Surrogate-model predictions

We ran estimated HSE06 on Al on Ga's site next to Y on Ga's site in wurtzite GaN [P63mc] and found that its complex binding energy (positive if bound) for neutral pair from neutral constituents is 0.03 eV.